Estimated by a model fitted to DFT

With ML-HSE06, we obtain for Hf on Si's site next to W on Zr's site in ZrSiO4 (space group I41/amd) an E_bind for p-type limit, EF = Ev (energy released on pairing) of 0.09 eV.
Calculations on P on Si's site next to interstitial Fe in α-quartz SiO2 (space group P3221) with estimated HSE06 yield an E_bind for (P_Si–Fe_i) (q = +2) formed from P_Si (q = +1) + Fe_i (q = +1) (energy released on pairing) of -1.3 eV.
Calculations on a Bi-for-C substitution adjacent to a Cd-for-Si substitution (Bi_C–Cd_Si) in 4H-SiC with ML-estimated HSE06 yield an E_bind for neutral defects (energy released on pairing) of 3.81 eV.
With ML-predicted HSE06, we obtain for a Br-for-O substitution adjacent to a Hf vacancy defect (Br_O–v_Hf) in monoclinic HfO2 an E_bind for n-type limit, EF = Ec (energy released on pairing) of 2.39 eV.
With surrogate HSE06, we obtain for an Al-for-Hf substitution adjacent to a K-for-Hf substitution (Al_Hf–K_Hf) in Hf1 O4 Zr1 (space group Pc, No. 7) (chemically ordered alloy) an E_bind for (Al_Hf–K_Hf) (q = 0) formed from Al_Hf (q = -1) + K_Hf (q = +1) (energy released on pairing) of 1.84 eV.
Calculations on an Al-for-Ga substitution adjacent to a Cl-for-N substitution (Al_Ga–Cl_N) in Ga1 N1 with surrogate HSE06 yield an E_bind for (Al_Ga–Cl_N) (q = +2) formed from Al_Ga (q = 0) + Cl_N (q = +2) (energy released on pairing) of 0 eV.
With ML-estimated HSE06, we obtain for the Co interstitial adjacent to the H interstitial (Co_i–H_i) in monoclinic ZrO2 (space group P21/c, No. 14) an E_bind for (Co_i–H_i) (q = -1) formed from Co_i (q = 0) + H_i (q = -1) (energy released on pairing) of 0.36 eV.
Calculations on a Mg-for-Ti substitution adjacent to a Zn-for-Ti substitution (Mg_Ti–Zn_Ti) in rutile (TiO2) with ML-estimated HSE06 yield an E_bind for (Mg_Ti–Zn_Ti) (q = -2) formed from Mg_Ti (q = -2) + Zn_Ti (q = 0) (energy released on pairing) of 0.26 eV.
With ML-predicted HSE06, we obtain for Al on Mo's site next to Nb on Mo's site in 2H-MoS2 (space group P63/mmc) an E_bind for neutral defects (energy released on pairing) of -0.09 eV.
With ML-predicted HSE06, we obtain for a B-for-Ga substitution adjacent to the Mn interstitial (B_Ga–Mn_i) in As1 Ga1 an E_bind for n-type limit, EF = Ec (energy released on pairing) of 0.21 eV.
Calculations on a Fe-for-Sn substitution adjacent to a S-for-O substitution (Fe_Sn–S_O) in rutile SnO2 with estimated HSE06 yield an E_bind for EF = Ev + Eg/2 (energy released on pairing) of 0.51 eV.
Calculations on a Cu-for-In substitution adjacent to a N-for-P substitution (Cu_In–N_P) in In1 P1 with ML-predicted HSE06 yield an E_bind for (Cu_In–N_P) (q = -1) formed from Cu_In (q = -1) + N_P (q = 0) (energy released on pairing) of 0.06 eV.
Calculations on an Al-for-Si substitution adjacent to an O-for-N substitution (Al_Si–O_N) in beta-Si3N4 with ML-predicted HSE06 yield an E_bind for (Al_Si–O_N) (q = 0) formed from Al_Si (q = -1) + O_N (q = +1) (energy released on pairing) of 1.3 eV.
With ML-HSE06, we obtain for an Ag-for-Sc substitution adjacent to a B-for-Sc substitution (Ag_Sc–B_Sc) in cubic Sc2O3 (space group Ia-3, No. 206) an E_bind for (Ag_Sc–B_Sc) (q = +2) formed from Ag_Sc (q = +1) + B_Sc (q = +1) (energy released on pairing) of 0.89 eV.
Calculations on a Zn vacancy defect adjacent to the K interstitial (v_Zn–K_i) in O1 Zn1 with ML-predicted HSE06 yield an E_bind for (v_Zn–K_i) (q = -1) formed from v_Zn (q = -2) + K_i (q = +1) (energy released on pairing) of 2.38 eV.
With ML-HSE06, we obtain for Sr on Hf's site next to Zn on Hf's site in HfSiO4 (space group I41/amd) an E_bind for (Sr_Hf–Zn_Hf) (q = +1) formed from Sr_Hf (q = +1) + Zn_Hf (q = 0) (energy released on pairing) of 0.94 eV.
Calculations on a Sn-for-Ge substitution adjacent to the Na interstitial (Sn_Ge–Na_i) in zinc-blende SiGe (chemically ordered alloy) with estimated HSE06 yield an E_bind for neutral defects (energy released on pairing) of 0.11 eV.
Calculations on Br on P's site next to interstitial vanadium (V, which isn't a vacancy) in zinc-blende GaP (space group F-43m) with ML-HSE06 yield an E_bind for (Br_P–vanadium_i) (q = -1) formed from Br_P (q = 0) + vanadium_i (q = 0) + e⁻ (energy released on pairing) of 0.67 eV.
Calculations on S on O's site next to interstitial Na in alpha-Al2O3 (space group R-3c) with ML-HSE06 yield an E_bind for (S_O–Na_i) (q = +1) formed from S_O (q = 0) + Na_i (q = +1) (energy released on pairing) of 0.2 eV.
Calculations on As on N's site next to a vacancy of Al in wurtzite AlN (space group P63mc) with ML-estimated HSE06 yield an E_bind for (As_N–v_Al) (q = +2) formed from As_N (q = +1) + v_Al (q = +1) (energy released on pairing) of 5.84 eV.
With surrogate HSE06, we obtain for a Hf-for-Y substitution adjacent to a Se-for-O substitution (Hf_Y–Se_O) in cubic Y2O3 an E_bind for neutral defects (energy released on pairing) of 0.59 eV.
Calculations on O on S's site next to interstitial vanadium (V, which isn't a vacancy) in 2H-WS2 (space group P63/mmc) with ML-estimated HSE06 yield an E_bind for neutral defects (energy released on pairing) of 0.19 eV.
With surrogate HSE06, we obtain for a Ba-for-Ga substitution adjacent to an In-for-Ga substitution (Ba_Ga–In_Ga) in β-Ga2O3 an E_bind for (Ba_Ga–In_Ga) (q = -1) formed from Ba_Ga (q = -1) + In_Ga (q = 0) (energy released on pairing) of 0 eV.
Calculations on Ag on Si's site next to a vacancy of Si in diamond cubic Si (space group Fd-3m) with ML-predicted HSE06 yield an E_bind for (Ag_Si–v_Si) (q = -1) formed from Ag_Si (q = 0) + v_Si (q = -1) (energy released on pairing) of 3.33 eV.